Machine-learning estimates, not calculations

I-43d Cu15Si4(100) on P42/ncm AuI(001) / ML-predicted r²SCAN+rVV10 (remark: this method failed a lab check: work of separation) / separation work 0.62 J/m²
CoAl (110) deposited on BaF2 (110) (fluorite type) / ML-predicted r²SCAN+rVV10 (remark: this method failed a lab check: a work of adhesion's change between two substrates) / ideal work of separation (W_sep) 0.46 J/m²
Cmce KO (010)/F-43m BP (100) stack / ML-predicted r²SCAN+rVV10 / separation work 3.31 J/m²
P63/mmc Nb4AlC3 (0001)/P63/mmc K3Bi (10-10) stack / ML-predicted r²SCAN+rVV10 (remark: this method failed a lab check: work of separation) / separation work 0.95 J/m²
Pnma CoB(001) on P63/mmc WB2(10-12) / ML-predicted r²SCAN+rVV10 / separation work 4.12 J/m²
P2/c YTaO4 (010)/F-43m VFeSb (110) stack / ML-predicted r²SCAN+rVV10 / separation work 1.02 J/m²
P2/c MgWO4 (010)/I41/amd BaCu2O2 (100) stack / ML-predicted r²SCAN+rVV10 / separation work 0.64 J/m²
Fd-3m Ge (100)/I4/mcm RbN3 (001) stack / ML-predicted r²SCAN+rVV10 / separation work 0.66 J/m²
Pm-3m ErMg (111)/Fm-3m CaF2 (110) stack / ML-predicted r²SCAN+rVV10 (remark: this method failed a lab check: work of separation) / separation work 0.98 J/m²
P4/mmm TiAl(101) on Pnma NiSi(001) / ML-predicted r²SCAN+rVV10 / separation work 3.51 J/m²
P4/nmm ZrSiS(001) on P63/mmc MoTe2(0001) / ML-predicted r²SCAN+rVV10 (remark: this method failed a lab check: work of separation) / separation work 0.32 J/m²
Fm-3m NiO (100)/R-3m Sr3V2O8 (01-15) stack / ML-predicted r²SCAN+rVV10 / separation work 1 J/m²
Pn-3m Ag2O (100)/Pm-3m BaZrO3 (100) stack / ML-predicted r²SCAN+rVV10 / separation work 1.62 J/m²
Pm-3m TmIn3 (111)/P63/mmc Sm (0001) stack / ML-predicted r²SCAN+rVV10 / separation work 2.23 J/m²
P63/mmc Mg (0001)/P21212 Pd7Se4 (010) stack / ML-predicted r²SCAN+rVV10 / separation work 2.54 J/m²
Fd-3m LaNi2(111) on I4/mmm NbGa3(001) / ML-predicted r²SCAN+rVV10 / separation work 2.38 J/m²
P63/mcm Zr5Si3(10-11) on F-43m CdS(110) / ML-predicted r²SCAN+rVV10 (remark: this method failed a lab check: work of separation) / separation work 2.18 J/m²
Ccce AuSn4 (001)/Pm-3m Ti3InN (111) stack / ML-predicted r²SCAN+rVV10 / separation work 2.33 J/m²
Fd-3m Lu2Ti2O7 (110)/F-43m VFeSb (110) stack / ML-predicted r²SCAN+rVV10 / separation work 1.31 J/m²
R-3m NaTmS2 (10-14)/Pnma Sb2Se3 (100) stack / ML-predicted r²SCAN+rVV10 / separation work 0.31 J/m²
C2/m Ta2Te3 (20-1)/P4/mmm NbIr (100) stack / ML-predicted r²SCAN+rVV10 / separation work 1.66 J/m²
P63/mmc Ti2AlN(0001) on Pm-3m FeNi3(111) / ML-predicted r²SCAN+rVV10 / separation work 5.58 J/m²
C2/m TaAs2(20-1) on P63/mmc Zr3Al3C5(0001) / ML-predicted r²SCAN+rVV10 / separation work 2.47 J/m²
R32 Ni3S2(10-11) on I41md TaAs(001) / ML-predicted r²SCAN+rVV10 / separation work 3.48 J/m²